# Machine-learning estimates for possibly hypothetical materials (not calculations)

Crystal  Symmetry  Functional  Polaron mass for holes [mₑ]
BaLa2Te2Se2  P-3c1  ML-r2SCAN+rVV10 and r2SCAN  1.03
Bi₂Se₂S  R3̄m  ML-r2SCAN+rVV10 and r2SCAN  0.322
ZrSnSeS₃  Pmn2₁  ML-r2SCAN  1.16
Sr(F₂AsO₂)₂  Ccce  ML-r2SCAN+rVV10 and r2SCAN  9.6
ZnGa2Se2Te2  P1  ML-r2SCAN  0.42
Sr4BiAsO  I4mm  ML-r2SCAN+rVV10 and r2SCAN  0.66
HgMg₂O₃  P4₃2₁2  ML-r2SCAN  4.9
Sr₂Bi₂O₂Se₃  C2/m  ML-r2SCAN  0.49